Surrogate-model predictions for real and hypothetical materials (not calculations)

crystal	space group	theory	remark	result
Cs4Re2O9	Pc, #7	ML-DFT-r2SCAN	-	estimated energy gap 3.1 eV
H12CSeSO4	P-1, #2	ML-r²SCAN+rVV10	-	B_0 13 GPa
amorphous 40.9B2O3·48.5HfO2·10.6P2O5	-	ML-r²SCAN+rVV10	a learned potential made the glass	material density 4.4 g cm⁻³
amorphous 78.9BaO·15.8SiO2·5.3Nb2O5	-	ML-r²SCAN+rVV10	a learned potential made the glass	Young modulus 44 GPa